Surrogate-model predictions

* Bi(011̄2) on top of Sb(0001): ML-predicted r²SCAN+rVV10 W_sep 0.36 J/m²
* R-3m PtTe(0001) on P63/mmc Hf2S(0001): ML-predicted r²SCAN+rVV10 W_sep 2.3 J/m²
* Cr₅B₃(112) on top of TiS₂(0001): ML-predicted r²SCAN+rVV10 (remark: this method failed a lab check: work of separation) W_sep 2.21 J/m²
* MoP(0001) on top of CaZrO₃(010): ML-predicted r²SCAN+rVV10 (remark: this method failed a lab check: work of separation) W_sep 2.3 J/m²
* Fddd TiGe2(010) on P63/m Nb3S4(10-10): ML-predicted r²SCAN+rVV10 W_sep 1.52 J/m²
* TaB(101) with a Cu(001) overlayer: ML-predicted r²SCAN+rVV10 (remark: this method has passed no lab check, and failed one on pairs that react) W_sep 3.65 J/m²
* TaN-terminated Ta₂N(101̄1) with a V(110) overlayer: ML-predicted r²SCAN+rVV10 (remark: this method has passed no lab check, and failed one on pairs that react) W_sep 4.22 J/m²
* HoS(100) on top of ZrSi₂(001): ML-predicted r²SCAN+rVV10 W_sep 1.55 J/m²